# Approximate values from a learned model for known or invented materials

[ML-HSE06 + spin-orbit coupling] ZnSe₀.₂₅S₀.₇₅/ZnSe₀.₅S₀.₅ heterojunction, pseudomorphic on ZnS(001) (remark: this method failed a lab check): electron barrier from ZnS₀.₇₅Se₀.₂₅ into ZnS₀.₅Se₀.₅ = -0.02 eV